Estimates from a network trained on simulations for real and hypothetical materials (not calculations):

[ML-r²SCAN] Si2TiPt3 [Pmm2]: product of resistivity and mean free path = 22.0 ×10⁻¹⁶ Ω m²
[ML-r²SCAN] Sr6Al5Ga4Au3 [R-3m]: product of resistivity and mean free path = 36.1 ×10⁻¹⁶ Ω m²
[ML-r²SCAN] Sr6ZnBi [Amm2]: product of resistivity and mean free path = 60.7 ×10⁻¹⁶ Ω m²
[ML-r²SCAN] LaVInPPd [R3]: product of resistivity and mean free path = 40.0 ×10⁻¹⁶ Ω m²
[ML-r²SCAN] Sr5Cd3Ga4P3Pt7 [I-4m2]: product of resistivity and mean free path = 25.9 ×10⁻¹⁶ Ω m²
[ML-r²SCAN] Mg3Zr2Ta6Te3 [P6_3/mmc]: product of resistivity and mean free path = 32.3 ×10⁻¹⁶ Ω m²
[ML-r²SCAN] Be12NbCr3Mo2 [C2]: product of resistivity and mean free path = 33.8 ×10⁻¹⁶ Ω m²
[ML-r²SCAN] Mg2Ca [Pnma]: product of resistivity and mean free path = 16.6 ×10⁻¹⁶ Ω m²
[ML-r²SCAN] TiSiAu [R3m]: product of resistivity and mean free path = 22.1 ×10⁻¹⁶ Ω m²
[ML-r²SCAN] Ge3Co4Al2 [C2/m]: product of resistivity and mean free path = 20.6 ×10⁻¹⁶ Ω m²
[ML-r²SCAN] Sr2Mg7 [R-3m]: product of resistivity and mean free path = 19.2 ×10⁻¹⁶ Ω m²
[ML-r²SCAN] La42Be3Ni14Pd9Pt2 [Immm]: product of resistivity and mean free path = 33.2 ×10⁻¹⁶ Ω m²
[ML-r²SCAN] Ca11In3Ga5Ag [P4/mmm]: product of resistivity and mean free path = 23.5 ×10⁻¹⁶ Ω m²
[ML-r²SCAN] HfTaTi8Ag10 [P-3]: product of resistivity and mean free path = 24.8 ×10⁻¹⁶ Ω m²
[ML-r²SCAN] Y4Sn3Cu [P4/mmm]: product of resistivity and mean free path = 26.5 ×10⁻¹⁶ Ω m²
[ML-r²SCAN] WCr3 [P4/mmm]: product of resistivity and mean free path = 23.2 ×10⁻¹⁶ Ω m²
[ML-r²SCAN] Ta3NiLi [I4mm]: product of resistivity and mean free path = 12.1 ×10⁻¹⁶ Ω m²
[ML-r²SCAN] YSe [P6_3/mmc]: product of resistivity and mean free path = 34.0 ×10⁻¹⁶ Ω m²
[ML-r²SCAN] TiPd8In2 [C2/m]: product of resistivity and mean free path = 18.0 ×10⁻¹⁶ Ω m²
[ML-r²SCAN] Ti2SnC [P63/mmc]: product of resistivity and mean free path = 13.0 ×10⁻¹⁶ Ω m²
[ML-r²SCAN] Li4YMg2Sc2Zn6 [Cmcm]: product of resistivity and mean free path = 18.3 ×10⁻¹⁶ Ω m²
[ML-r²SCAN] Nd3HfAl4 [Pmma]: product of resistivity and mean free path = 29.2 ×10⁻¹⁶ Ω m²
[ML-r²SCAN] Y3Pt4Al2 [C2/m]: product of resistivity and mean free path = 16.4 ×10⁻¹⁶ Ω m²
[ML-r²SCAN] Ti3CoSn2Ir3 [Pbam]: product of resistivity and mean free path = 35.1 ×10⁻¹⁶ Ω m²
[ML-r²SCAN] Hf5MoC4 [P2_1/m]: product of resistivity and mean free path = 22.2 ×10⁻¹⁶ Ω m²
[ML-r²SCAN] Ba2AuPt4Sn3 [P-4m2]: product of resistivity and mean free path = 16.5 ×10⁻¹⁶ Ω m²
[ML-r²SCAN] Pu2Ti2O5Te2 [I4/mmm]: product of resistivity and mean free path = 157 ×10⁻¹⁶ Ω m²
[ML-r²SCAN] Ti2Ni4GaSb [P-3m1]: product of resistivity and mean free path = 18.0 ×10⁻¹⁶ Ω m²
[ML-r²SCAN] Sr2Ca3Cd5Fe3Co2 [Imma]: product of resistivity and mean free path = 26.8 ×10⁻¹⁶ Ω m²
[ML-r²SCAN] TiPtRhZn [F-43m]: product of resistivity and mean free path = 10.1 ×10⁻¹⁶ Ω m²
[ML-r²SCAN] Ni2Au [Pnma]: product of resistivity and mean free path = 10.0 ×10⁻¹⁶ Ω m²
[ML-r²SCAN] YNiB4 [I4/mmm]: product of resistivity and mean free path = 24.0 ×10⁻¹⁶ Ω m²